Machine-learning estimates, not calculations

| crystal | case | functional | remark | result |
|---|---|---|---|---|
| monoclinic ZrO2 | oxygen vacancy neighboring sodium at an interstitial site | estimated HSE06 | - | binding energy (positive if they attract) (v_O(0) + Na_i(+1) → v_O–Na_i(+1)) 0.62 eV |
| hexagonal La2O3 | lanthanum interstitial neighboring vanadium at an interstitial site | ML-HSE06 | shallow levels aren't counted | transition level below conduction band (+3/+2) 1.36 eV |
| ZB InP | arsenic replacing indium neighboring magnesium replacing indium | surrogate HSE06 | shallow levels aren't counted | transition level below conduction band (0/-1) 0.2 eV |
| wurtzite AlN | manganese diffusing interstitially, q = 0 | estimated r2SCAN | - | migration barrier 1.09 eV |